Rough figures, taken from calculations and perturbed at random

SiC, Cr(i) in the +1 charge state, 4H, unpaired electrons: 1 | approximate r2SCAN (remark: If the spin changes on the way, to 3 unpaired electrons, the barrier in r2SCAN could be as low as 3.01 eV; If the spin changes on the way, to 3 unpaired electrons, the barrier in HSE06 could be as low as 3.01 eV; If the spin changes on the way, to 5 unpaired electrons, the barrier in r2SCAN in the smaller cell could be as low as 3.12 eV) | migration enthalpy (within the (0 0 1) plane): 3.59 eV